Machine-learning estimates, not calculations

V_C-In_C in diamond (C) was studied in ML-predicted hybrid DFT (HSE06), where its pairing energy (Fermi energy at the conduction band edge, positive = bound) equals 8.51 eV.